ML estimates for materials that may not exist:

According to ML-r2SCAN with HSE06 band edges, a BeCu contact on Ge (110) (remark: this method failed a lab check) has a Φ<sub>Bn</sub> of 0.51 eV.
At the ML-DFT-r2SCAN level, TbHf14Fe4Si2B in P-6 shows an unscreened plasma frequency of 1.71 eV.
According to ML-r2SCAN+rVV10, Si–Sr–Sc–O glass (25 at.% Si, 11.2 at.% Sr, 1.1 at.% Sc and 62.8 at.% O) (remark: a learned potential made the glass) has a density of 3.10 g/cc.
According to ML-DFT-r2SCAN, a PtIn<sub>2</sub> contact on CdTe (110) has an interfacial energy of 0.73 J/m^2.
According to ML-r2SCAN+rVV10, Mg<sub>35.7</sub>La<sub>7</sub>Ti<sub>2.3</sub>Si<sub>1.4</sub>O<sub>53.6</sub> glass (remark: a learned potential made the glass) has a density of 3.79 g/cc.
At the ML-DFT-r2SCAN level, a pair of In_S and S_In antisite defects in CsCaInS<sub>3</sub> in Cmcm, #63 (charge: 0) shows an energy cost of swapping two nearby atoms of 4.67 eV.
At the ML-HSE06+SOC level, ZnS0.125Se0.875/Si0.90625Sn0.09375 on Ge(110) (remark: this method failed a lab check) shows a ΔE<sub>v</sub> (first layer relative to the second layer) of -1.14 eV.
According to ML-r2SCAN, quasi-harmonic to first order, Sc7SiO4Cl4 in P4/mmm has a r2SCAN-calculated average linear thermal expansivity at T = 300 K of 14.0 ×10⁻⁶ K⁻¹.
At the ML-r2SCAN+rVV10 level, C2/c Ta2O5(100) on F-43m ZrCoBi(110) (remark: this method failed a lab check) shows a work of separation of 1.36 J/m^2.
At the ML-r2SCAN+rVV10 level, a P2<sub>1</sub>/m ZrSe<sub>3</sub> (001)/P-6m2 WC (10-10) junction (remark: this method failed a lab check) shows a work of separation of 0.44 J/m^2.
At the ML-DFT-r2SCAN level, Ga<sub>2</sub>AlB<sub>3</sub> in P-1, #2 shows an enthalpy of formation of 0.03 eV/atom.
At the ML-r2SCAN+rVV10 level, a Fm-3m Mg<sub>2</sub>Sn (111)/P-3m1 La<sub>2</sub>O<sub>3</sub> (0001) junction (remark: this method failed a lab check) shows a work of separation of 0.87 J/m^2.
At the ML-r2SCAN+rVV10 level, TeS glass (atomic ratio Te:S = 51:49) (remark: a learned potential made the glass) shows a density of 4.36 g/cc.
At the ML-r2SCAN+rVV10 with HSE06 band edges level, monolayer MoS2 on RuAl(110) (remark: this method failed a lab check) shows a Φ<sub>Bn</sub> of 0.79 eV.
According to ML-DFT-r2SCAN, Ba<sub>3</sub>MgGeN<sub>4</sub> in Pnna, #52 has a m<sub>h</sub>* of 2.12 m_e.
According to ML-r2SCAN+rVV10 with HSE06 band edges, R3m BaTiO<sub>3</sub> (11-20) with an I4<sub>1</sub>md NbP (101) overlayer (remark: this method failed a lab check) has a Φ<sub>Bn</sub> of 0.21 eV.